# Learned estimates of DFT results for materials that may not exist

1. C7H7BrN2O [P222]: ML-DFT-r2SCAN (remark: without LO-TO splitting) highest zone-center phonon 3279 cm-1
2. Zr-Ni-Sn-Pt compound Zr6Ni4Sn2Pt3 [Fm-3m]: ML-DFT-r2SCAN (remark: without LO-TO splitting) highest zone-center phonon 231 cm-1
3. RuIrO4 (ruthenium iridium oxide) [Cmmm]: ML-DFT-r2SCAN (remark: without LO-TO splitting) highest zone-center phonon 726 cm-1
4. CdSiTcAg2O6 [Pc]: ML-DFT-r2SCAN (remark: without LO-TO splitting) highest zone-center phonon 901 cm-1
5. La3AlCrS7 (lanthanum aluminum chromium sulfide) [P21]: ML-DFT-r2SCAN (remark: without LO-TO splitting) highest zone-center phonon 472 cm-1
6. Ti5Zn9 [P-1]: ML-r2SCAN+U (remark: without LO-TO splitting) highest zone-center phonon 285 cm-1
7. BaTa14Be7Sn3O46 [Cc]: ML-DFT-HSE06 (remark: without LO-TO splitting) highest zone-center phonon 1044 cm-1
8. InAlS3 (indium aluminum sulfide) [Cc]: ML-r2SCAN+rVV10 (remark: without LO-TO splitting) highest zone-center phonon 489 cm-1
9. Ca3C3NbSi2O14 [P321]: ML-DFT-r2SCAN (remark: without LO-TO splitting) highest zone-center phonon 1467 cm-1
10. SbSi2 [P-1]: ML-DFT-r2SCAN (remark: without LO-TO splitting) highest zone-center phonon 497 cm-1
11. SrTh2In2O8 [P-1]: ML-r2SCAN+rVV10 (remark: without LO-TO splitting) highest zone-center phonon 653 cm-1
12. SrTi4(PO4)6 [R-3]: ML-DFT-r2SCAN (remark: without LO-TO splitting) highest zone-center phonon 1230 cm-1